Machine-learning estimates for real and hypothetical materials (not simulated directly):

[ML-DD-RSH-CAM] Lu₂O₃ (Ia3̄), point defect Cl(O) (remark: further charges may be stable): (+/0) CTL above the VBM = 6.02 eV
[ML-r2SCAN+rVV10 with HSE06 band edges] CuBSe₂(101) with a Ba₂ZnBi₂(010) overlayer: valence band step from CuBSe₂ to Ba₂ZnBi₂ = 1.10 eV
[ML-DFT-r2SCAN] Ir7Co (P2/m): incompressibility = 345 GPa
[ML-r2SCAN+U] CaTeO₄ (P2₁/c), for T = 300 K: κL (isotopically pure) = 5.8 W m⁻¹ K⁻¹